Machine-learning estimates, not calculations

crystal	space group	system	theory	diffusion barrier [eV]
SiC	P63mc	substitutional Sn on the Si sublattice diffusing with a Si vacancy carrying total charge +2, 4H	estimated r2SCAN	6.52